crystal, space group, theory, result
BP(001)–PtIn₂ interface, -, ML-r²SCAN, interface energy 1.23 J/m²
Mo2Te, Fd-3m, ML-optB88-vdW, estimated band gap 0.00 eV